Estimates, from a fitted model

Columns: ML-estimated band-gap energy [eV]; ML-estimated thermal conductivity [W/(cm K)]
ScB(SbO4)2: 3.81 0.103
Ag7BiPbS9Sb2: 1.33 0.00227
GeO4TeY2: 2.20 0.0248
CoLa2O6Se: 2.61 0.0173
Pd0.1Sn2.9PO4F3: 3.96 0.0125
Ge0.9Sn2.1AsP2: 0.55 0.063
Gd2O5Se2Ti2: 1.17 0.0244
Nb2O11P2Pb: 3.23 0.0193